ZnCu16Be7SnSi7Te32 [No. 111]; ML-r2SCANh; predicted band gap Eg: 0.72 eV
Lu2Zn3N4 [No. 194]; ML-r2SCAN; predicted band gap Eg: 0.98 eV
Mg2MoO4(TeO3) [No. 4]; ML-r2SCAN; predicted band gap Eg: 4.19 eV
Ca4Al15 [R-3m]; ML-r2SCAN; predicted band gap Eg: 0.00 eV